Rough figures, taken from calculations and perturbed at random

approximate HSE06 gives a complex of a single Al atom replacing Si and Mg occupying one Si site at nearest-neighbour separation in β-Si3N4 a binding energy of the -1 complex of 0.76 eV.
approximate HSE06 gives the 1NN complex of a single Ni interstitial with a single N atom replacing Si in diamond cubic Si (Fd-3m) (remark: the host may rearrange around N_Si–Ni_i(0)) a +1/0 thermodynamic level (from VBM) of 0.43 eV.
approximate HSE06 gives C replacing a N atom next to Mg replacing a B atom in cubic BN a ε(0/-1) above the valence band maximum of 1.68 eV.
approximate HSE06 gives a nearest-neighbor pair of an oxygen vacancy and substitutional tin on the hafnium sublattice in monoclinic HfO2 a binding energy of the pair in charge state +2 of 0.18 eV.
approximate HSE06 predicts that B in place of one Si atom beside an Al atom occupying a Si site in α-quartz SiO2 (P3221) has a -1/-2 thermodynamic level below the CBM of 4.81 eV.
approximate HSE06 gives a missing oxygen atom beside scandium substituting for zirconium in monoclinic ZrO2 a transition level above valence band (+2/+1) of -0.12 eV.
approximate HSE06 gives substitutional La on the Al site and the O monovacancy on neighbouring sites in α-Al2O3 (R-3c) (remark: a lower state of La_Al–v_O(+3) may be missing) an energy gain upon La_Al(+1) + v_O(+2) → La_Al–v_O(+3) of 2.07 eV.
approximate HSE06 predicts that F on C's site next to a vacancy of Si in 4H-SiC (P63mc) (remark: v_Si can rearrange into a lower defect) has a binding energy (Fermi level at the valence band's top) of 2.72 eV.
approximate HSE06 predicts that one C atom in place of a host N atom and a single Ge atom replacing Al on neighbouring sites in 2H-AlN has a E_B (neutral) of 5.12 eV.
approximate HSE06 gives the In_Ge-H_i complex in diamond-cubic Ge a binding energy (positive if they attract) (Fermi level at the valence band's top) of 0.93 eV.
approximate HSE06 gives W on Hf's site next to a vacancy of Zr in Hf0.5Zr0.5O2 in hafnia's polar orthorhombic form, with Hf and Zr in alternate (001) planes (remark: v_Zr can rearrange into a lower defect; a level of W_Hf–v_Zr may be missing) a binding energy (positive if they attract) (W_Hf(0) + v_Zr(-4) → W_Hf–v_Zr(-4)) of 0.4 eV.
approximate HSE06 gives the F_O-Li_Ga pair in monoclinic Ga2O3 a binding energy (positive if they attract) (between neutral defects) of 4.32 eV.
approximate HSE06 gives an extra H atom between lattice sites adjacent to one Ti atom in place of a host Hf atom in hafnon, HfSiO4 a +1/0 thermodynamic level (from VBM) of 3.34 eV.
approximate HSE06 predicts that the first-neighbour pair formed by Y at a site normally held by Ge and the Al-on-Ge substitution in hexagonal GeO2 (remark: Al_Ge–Y_Ge can rearrange into a lower defect) has a -1/-2 level, VBM-referenced of 2.76 eV.
approximate HSE06 gives Si substituting for Al and the As vacancy side by side in zinc-blende AlAs (remark: Si_Al–v_As can rearrange into a lower defect) a binding energy (positive if they attract) (Si_Al(+1) + v_As(-1) + e⁻ → Si_Al–v_As(-1)) of 1.19 eV.
approximate HSE06 predicts that the V_O defect with N substituting for O as its nearest neighbour in rutile SnO2 has a thermodynamic charge transition level (+2/+1) from the valence band of 1.23 eV.